These calculated values have been blurred a little, so none is exact

* HfZrO4 (Pc), Ta on Hf's site next to Y on Zr's site, an ordered alloy: approximate HSE binding energy (positive if they attract) (between neutral defects) 4.26 eV
* wurtzite ZnO (P6_3mc), zinc divacancy (VZn–VZn): approximate HSE (remark: the host may rearrange around v_Zn–v_Zn(-1)) binding energy (positive if they attract) (v_Zn(-1) + v_Zn(0) → v_Zn–v_Zn(-1)) 1.5 eV
* θ-Al2O3 (C2/m), Mg–Si defect pair (MgAl–SiAl): approximate HSE binding energy (positive if they attract) (Mg_Al(-1) + Si_Al(+1) → Mg_Al–Si_Al(0)) 0.22 eV
* wurtzite GaN (P6_3mc), Ge–vacancy defect pair (GeGa–VGa): approximate HSE binding energy (positive if they attract) (Fermi level at mid-gap) 1.24 eV
* m-HfO2, Al–Ba defect pair (AlHf–BaHf): approximate HSE (remark: the host may rearrange around Al_Hf–Ba_Hf(0); the host may rearrange around Ba_Hf(0)) binding energy (positive if they attract) (between neutral defects) 2.37 eV
* beta-Ga2O3, C–Ge defect pair (CO–GeGa): approximate HSE binding energy (positive if they attract) (between neutral defects) 1.17 eV
* diamond-cubic Ge, C–C defect pair (CGe–CGe): approximate HSE binding energy (positive if they attract) (between neutral defects) -1.41 eV
* α-quartz SiO2 (P3_221), As–Mg defect pair (AsSi–MgSi): approximate HSE (remark: As_Si–Mg_Si(-3) has rearranged away from the named sites; the host may rearrange around As_Si–Mg_Si(-3); As_Si–Mg_Si(-3) may not be converged) binding energy (positive if they attract) (As_Si(-1) + Mg_Si(-2) → As_Si–Mg_Si(-3)) -1.23 eV
* 4H-SiC (P6_3mc), N–F defect pair (N_C–F_i): approximate HSE binding energy (positive if they attract) (between neutral defects) 4.09 eV
* ZB GaAs, B–O defect pair (BGa–OAs): approximate HSE (remark: B_Ga–O_As(-3) has rearranged away from the named sites; the host may rearrange around O_As(-1)) binding energy (positive if they attract) (B_Ga(0) + O_As(-1) + 2 e⁻ → B_Ga–O_As(-3)) 1.05 eV
* C (Fd-3m), Be–O defect pair (BeC–OC): approximate HSE binding energy (positive if they attract) (Fermi level at the conduction band's bottom) 1.6 eV
* monoclinic ZrO2 (P2_1/c), La–Sr defect pair (LaZr–SrZr): approximate HSE (remark: the host may rearrange around La_Zr–Sr_Zr(0); the host may rearrange around Sr_Zr(0)) binding energy (positive if they attract) (La_Zr(0) + Sr_Zr(0) → La_Zr–Sr_Zr(0)) 0.52 eV